Crystal & Symmetry & Theory & Remark & Result \\
\hline
amorphous Ge$_{23}$S$_{50}$Se$_{27}$ & - & ML-r2SCAN+D3 & a learned potential made the glass & predicted electronic band gap ignoring tail states 2.17 eV \\
amorphous Si73Mg27 oxynitride with 10% N & - & ML-r²SCAN & a learned potential made the glass & ΔE$_{form}$ -2.69 eV/atom \\
Mg$_{6}$HfO$_{8}$ & Pma2, no. 28 & ML-r²SCAN & - & hole effective mass m$_{h}$* 2.65 m_e \\
AmB$_{4}$O$_{7}$ & Pmn2$_{1}$, no. 31 & ML-r²SCAN & - & hole effective mass m$_{h}$* 38 m_e \\